Estimates for ideal, clean interfaces

| crystal | functional | remark | result |
|---|---|---|---|
| Tl(0001) on top of SnO2(101) | ML-estimated r2SCAN+rVV10 | this method failed a lab check: a work of adhesion's change between two substrates | separation work 1.1 J/m^2 |
| anti-ThCr2Si2-type Gd2BiO2(001) on top of cubic LaZn(100) | ML-estimated r2SCAN+rVV10 | - | ideal work of separation (W_sep) 2.9 J/m^2 |
| tetragonal HfO2(001) on top of orthorhombic CaSO4(010) | ML-estimated r2SCAN+rVV10 | - | ideal work of separation (W_sep) 0.6 J/m^2 |
| Ta(110) on top of PdCoO2(01−11) | ML-estimated r2SCAN+rVV10 | this method has passed no lab check, and failed one on pairs that react | separation work 4.4 J/m^2 |
| hexagonal Sr(0001) on top of rhombohedral PdCoO2(01-15) | ML-estimated r2SCAN+rVV10 | - | ideal work of separation (W_sep) 3 J/m^2 |
| cubic Ge(110) on top of orthorhombic CaNb2O4(100) | ML-estimated r2SCAN+rVV10 | - | ideal work of separation (W_sep) 1.3 J/m^2 |
| tetragonal HfH2(112) on top of tetragonal TiAl3(001) | ML-estimated r2SCAN+rVV10 | - | ideal work of separation (W_sep) 2.4 J/m^2 |
| rhombohedral Sb2TeSe2(0001) on top of SiO2(001) (P4_12_12) | ML-estimated r2SCAN+rVV10 | - | ideal work of separation (W_sep) 0.6 J/m^2 |
| C15 ZrW2(110) on top of β-Ba2TiO4(10-1) | ML-estimated r2SCAN+rVV10 | this method failed a lab check: work of separation | ideal work of separation (W_sep) 1.9 J/m^2 |
| B2 TiTc(111) on top of rhombohedral NaYS2(0001) | ML-estimated r2SCAN+rVV10 | this method failed a lab check: work of separation | ideal work of separation (W_sep) 0.9 J/m^2 |
| hexagonal Mg(0001) on top of γ-Bi2MoO6(120) | ML-estimated r2SCAN+rVV10 | this method failed a lab check: work of separation | ideal work of separation (W_sep) 2 J/m^2 |
| cubic SiC2N4(110) on top of tetragonal ZnGeP2(110) | ML-estimated r2SCAN+rVV10 | - | ideal work of separation (W_sep) 0.4 J/m^2 |